These calculated values have been blurred a little, so none is exact.

At the approximate HSE06 level, the association energy for neutral pair from neutral constituents (isolated defects minus complex) for Si replacing B neighboring Si replacing B in hexagonal boron nitride is 1.12 eV.
The predicted energy of vacancy formation for diffusion of Nb-site Ti via Nb vacancies in Nb (columbium), using approximate r²SCAN, is 2.9 eV.
The approximate r2SCAN+rVV10 prediction for the separation work of InSe (0001) (P-6m2) with a rhombohedral SrSn2As2 (0001) overlayer (remark: this method failed a lab check: work of separation) is about 0.20 J m⁻².
Modelling InGaAs2 (001) covered by YNi3 (remark: this method failed its lab check) with approximate r2SCAN with HSE06 band edges, one finds that the φ_Bn is about -0.57 eV.
We report the approximate r2SCAN+rVV10 with HSE06 band edges φ_Bp for a B2 ErMg (100)/orthorhombic ScAlN2 (010) [wurtzite (10-10)] stack (remark: this method failed a lab check: a barrier's change between two metals on one substrate; 4f levels left out) as 2.7 eV.
Approximate dielectric-dependent hybrid + SOC | the junction between AgTaO3 and K0.5Ag0.5Ta0.75Nb0.25O3 on SrTiO3(001) (remark: this method failed a lab check: barrier for electrons) | CBM of the second layer relative to the first layer | -0.4 eV
Note on Al3Sr in contact with a-HfO2 (remark: a learned potential made the glass): work of adhesion W_ad for rigid separation with approximate r²SCAN is about 1.7 J m⁻².
Method: approximate HSE06; property: energy of segregation to the interface from within Al0.25Ga0.75As; structure: Cu as an interstitial at the interface of Al0.25Ga0.75As on GaAs(001) (1.56×10¹⁴ per cm²); value: about 0.12 eV.
Note that the approximate HSE06 (0/+2) thermodynamic transition level below the conduction band edge for Be on Ga's site next to a vacancy of As in CuAu-I ordered InGaAs2 (P-4m2, an ordered alloy) is about 0.35 eV.
For W interstitial migration in Ga2O3 (gallium sesquioxide) (C2/m, β-phase, charge state +6) (remark: r2SCAN's barrier changed by +0.30 eV from the smaller supercell to the larger, so it may not be converged in the cell's size; The r2SCAN search in 90 sites also met a path whose top is at only about 1.7 eV), approximate r²SCAN gives the E_m along [0 1 0] as about 2.42 eV.
Question: For crystalline Rh in contact with a-ZrO2 (remark: a learned potential made the glass), what is the work of adhesion W_ad for rigid separation in approximate r²SCAN? Answer: 1.31 J m⁻².
The approximate r²SCAN intergranular segregation free energy for B-doped Ru at 750 K is -1.3 eV.
The approximate HSE06 prediction for the association energy for Fermi level at the conduction band minimum (isolated defects minus complex) of Hf replacing Y neighboring Hf replacing Y in C-type yttrium sesquioxide is about 0.09 eV.
For Li interstitial migration in GeO2 (germanium(IV) oxide) (P4_2/mnm, rutile, charge state +1), the approximate HSE06 E_m along [0 0 1] is about 0.01 eV.
The segregation energy from bulk Ge for substitutional C on the Ge site at the GaAs/Ge(001) interface (1.55×10¹⁴ per cm²), according to approximate HSE06, is about -0.3 eV.
Modelling diffusion of O-site S via O vacancies in SnO (tin(II) oxide) (P4/nmm, tetragonal, charge state +2) with approximate HSE06, one finds that the highest saddle-point energy for solute jumps is 0.14 eV.
